BaDyLiSe3 (Cmcm) by ML-r2SCAN+rVV10 -> bulk modulus 46.3 GPa
K3(S2O7)(HSO4) (P-1) by ML-r²SCAN (remark: without LO-TO splitting) -> top optical phonon 2768 cm⁻¹
SnCaK2F6 (Pc), Zr on the K site (ZrK) by ML-r2SCAN with HSE06 band edges (remark: further charges may be stable) -> transition level above valence band (+1/0) 3.58 eV
amorphous Sb42Ge20S18Te20 by ML-r2SCAN+rVV10 (remark: a learned potential made the glass) -> Young's modulus 28.3 GPa
In0.9375Al0.0625As0.9375Sb0.0625/Al0.125Ga0.875Sb on AlAs0.0625Sb0.9375(110) by ML-HSE06+SOC (remark: this method failed a lab check) -> hole barrier from the first layer into the second -0.49 eV
(0001) ordered CuTe0.5Se0.5S surface (R-3), from the bulk band edges by ML-r2SCAN+rVV10 -> ionization potential 4.96 eV
CuMn(PO4)(OH) (P-1) by ML-r²SCAN -> energy of formation -1.84 eV per atom
CsBr(110) [Pm-3m]/TlSbTe2(10-14) [R-3m] junction by ML-r2SCAN+rVV10 with HSE06 band edges -> valence offset (film less substrate) -2.52 eV
InSe(0001) [R3m]/SiO2(10-11) [P3_221] junction, fit 3 by ML-r2SCAN+rVV10 with HSE06 band edges -> valence offset (film less substrate) 3.81 eV
SrCN2 (R-3m) by ML-r²SCAN -> mean lattice thermal conductivity with one isotope of each element at 300 K by the Boltzmann equation in r2SCAN 7.8 W/(m K)
amorphous (SiO2)0.46(MgO)0.36(SrO)0.18 by ML-HSE (remark: a learned potential made the glass) -> predicted gap with tail states 5.37 eV
1T-TaSe2/single-layer WSe2 junction by ML-r2SCAN+rVV10 -> unrelaxed work of separation 0.30 J/m²
Co8NbSc3 (R3m) by ML-r²SCAN -> plasma frequency 2.75 eV
GeNb5WTeS6 (Pm) by ML-r²SCAN -> predicted band gap 0.00 eV
amorphous Si0.49Y0.39Sc0.12O1.205N0.36 by ML-r²SCAN (remark: a learned potential made the glass) -> predicted gap with tail states 3.57 eV
bilayer of ZrTe2Cl2 by ML-r2SCAN+rVV10 (remark: this method failed a lab check) -> work of separation 0.244 J/m²
Nb2TaK3O6F6 (Pc) by ML-r²SCAN -> static permittivity 31.9
CuPd(110) in contact with B2O3(01−11) (trigonal boria type) by ML-r2SCAN+rVV10 (remark: this method failed a lab check) -> work of separation 0.46 J/m²
a-HfO2/Zn3Au interface by ML-r²SCAN (remark: a learned potential made the glass; this method failed a lab check) -> effective work function 3.89 eV
CdBiO5 (R-3m) by ML-r²SCAN -> bulk modulus 77 GPa
TaZrN2 (P4/mmm) by ML-r²SCAN -> mean linear thermal expansion at 300 K 7.5 ppm/K
Tl3Sc3US8 (R-3m) by ML-r²SCAN -> shear modulus 24.9 GPa
Ca6AlN5 (P63/mcm), neutral N vacancy, N-rich by ML-r²SCAN -> defect formation energy 2.09 eV
LaAl0.5Sc0.5O3/KTa0.5Nb0.5O3 on BaSnO3(001) by an ML model of a dielectric-dependent hybrid+SOC (remark: this method failed a lab check) -> hole barrier from the first layer into the second -0.20 eV